Surrogate-model predictions

1. film of Ir(110) [Fm$\bar{3}$m] on Hf$_5$Si$_3$(0001) [P6$_3$/mcm]: ML-r²SCAN+rVV10 separation work 6.54 J/m²
2. film of Pt(111) [Fm$\bar{3}$m] on BiVO$_4$(010) [Pbcn]: ML-r²SCAN+rVV10 (remark: this method failed a lab check: work of separation) separation work 0.95 J/m²
3. Pnma Ca2Sn(001) on Fd-3m Si(100): ML-r²SCAN+rVV10 separation work 1.79 J/m²
4. film of ZrPtGe(101) [Pnma] on ZrIr$_3$(100) [Pm$\bar{3}$m]: ML-r²SCAN+rVV10 separation work 4.95 J/m²
5. film of Pd$_2$Ge(11$\bar{2}$1) [P$\bar{6}$2m] on LiPd(0001) [P$\bar{6}$m2]: ML-r²SCAN+rVV10 separation work 2.64 J/m²
6. film of Zr$_9$S$_2$(001) [I4$_1$/amd] on Sc$_2$O$_3$(100) [Ia$\bar{3}$]: ML-r²SCAN+rVV10 (remark: this method failed a lab check: work of separation) separation work 2.09 J/m²
7. film of La$_3$TaO$_7$(100) [Cmcm] on SrH$_2$(100) [Pnma]: ML-r²SCAN+rVV10 separation work 0.96 J/m²
8. film of TaSi$_2$(10$\bar{1}$0) [P6$_4$22] on W(100) [Im$\bar{3}$m]: ML-r²SCAN+rVV10 separation work 5.25 J/m²
9. Pm-3m KMgF3(110) on F-43m AlAs(110): ML-r²SCAN+rVV10 separation work 1.18 J/m²
10. P4/mmm BaNb4O6(001) on Cmcm ZrSi2(010): ML-r²SCAN+rVV10 separation work 1.98 J/m²
11. film of Ta$_2$GaC(0001) [P6$_3$/mmc] on Mg$_2$V$_2$O$_7$(001) [P$\bar{1}$]: ML-r²SCAN+rVV10 (remark: this method failed a lab check: work of separation) separation work 2.13 J/m²
12. film of MnGa(001) [P4/mmm] on CuInSe$_2$(101) [I$\bar{4}$2d]: ML-r²SCAN+rVV10 (remark: this method failed a lab check: work of separation) separation work 2.1 J/m²
13. film of AuSn$_4$(001) [Ccce] on CuScO$_2$(10$\bar{1}$0) [P6$_3$/mmc]: ML-r²SCAN+rVV10 (remark: this method failed a lab check: work of separation) separation work 0.59 J/m²
14. film of CuCl(110) [F$\bar{4}$3m] on BaCO$_3$(001) [Pnma]: ML-r²SCAN+rVV10 separation work 0.25 J/m²
15. film of La(0001) [P6$_3$/mmc] on In$_2$Si$_2$O$_7$(110) [C2/m]: ML-r²SCAN+rVV10 (remark: this method failed a lab check: work of separation) separation work 2.83 J/m²
16. film of AlInP$_2$(100) [P$\bar{4}$m2] [zincblende (110)] on CsAgO(110) [I4/m]: ML-r²SCAN+rVV10 separation work 0.46 J/m²
17. film of NdCd(100) [Pm$\bar{3}$m] on BaZrO$_3$(100) [Pm$\bar{3}$m]: ML-r²SCAN+rVV10 (remark: this method failed a lab check: work of separation) separation work 1.68 J/m²
18. film of CuAu$_3$(110) [Pm$\bar{3}$m] on SrRuO$_3$(100) [Pnma]: ML-r²SCAN+rVV10 separation work 1.99 J/m²
19. film of Rh(110) [Fm$\bar{3}$m] on TaTe$_4$(100) [P4/mcc]: ML-r²SCAN+rVV10 separation work 2.32 J/m²
20. AgMg(110) on BaWO4(001) (scheelite structure): ML-r²SCAN+rVV10 (remark: this method failed a lab check: a work of adhesion's change between two substrates) ideal work of separation (W$_{sep}$) 0.68 J/m²
21. film of V(110) [Im$\bar{3}$m] on RuSb$_2$(110) [Pnnm]: ML-r²SCAN+rVV10 (remark: this method failed a lab check: work of separation) separation work 2.8 J/m²
22. film of Ti$_5$Te$_4$(100) [I4/m] on MoO$_2$(010) [P2$_1$/c]: ML-r²SCAN+rVV10 separation work 0.72 J/m²
23. Li$_3$PO$_4$(110) covered by Au(111): ML-r²SCAN+rVV10 (remark: this method failed a lab check: a work of adhesion's change between two substrates) ideal work of separation (W$_{sep}$) 0.48 J/m²
24. film of Sr$_2$TiO$_4$(001) [I4/mmm] on La$_4$Ti$_3$O$_{12}$(10$\bar{1}$4) [R$\bar{3}$]: ML-r²SCAN+rVV10 separation work 1 J/m²